## AuV3Pr8N12 (space group No. 12)
ML-r2SCAN results
modulus of rigidity: 67 GPa

## C17H12MnNO4 (space group P-1)
ML-r2SCAN results
electronic dielectric constant: 3.11

## YTe3 (space group Cmcm), (010) surface
ML-optB86b-vdW results
work function Φ: 5.08 eV

## Er2CdS4 (space group Fd-3m)
ML-r2SCAN results
electron band mass: 0.265 m₀